Predictions of a model fitted to DFT for possibly hypothetical materials.

[ML-DFT (r2SCAN)] V13Ga3 in Pm-3m: E_form = -0.17 eV atom⁻¹
[ML-r2SCAN+rVV10] Ac2CeNa3Se6 in C2/m: E_form = -1.99 eV atom⁻¹
[ML-r2SCAN+rVV10] YRb5O4 in Pmmn: E_form = -1.87 eV atom⁻¹
[ML-DFT (r2SCAN)] Gd2Ta14Bi15O9 in I4/mmm: E_form = -1.02 eV atom⁻¹
[ML-DFT (r2SCAN)] PuMg3 in Pm-3m: E_form = -0.05 eV atom⁻¹
[ML-DFT (r2SCAN)] La2Mn2Si2Ti in P4/nmm: E_form = -0.56 eV atom⁻¹
[ML-hybrid DFT (HSE06)] Li2Ca3PoH12Rh2 in F-43m: E_form = -0.57 eV atom⁻¹
[ML-DFT (r2SCAN)] Sn2YLa6 in C2/m: E_form = -0.47 eV atom⁻¹
[ML-DFT (r2SCAN)] ZnSc6Sr2Ge6H9 in R-3m: E_form = -0.66 eV atom⁻¹
[ML-HSEsol] ZnCd2Te3 in Cc: E_form = -0.55 eV atom⁻¹
[ML-r2SCAN+rVV10] AuYCaTe3 in C2/m: E_form = -1.30 eV atom⁻¹
[ML-DFT (r2SCAN)] NaK3Ge in I-43m: E_form = -0.07 eV atom⁻¹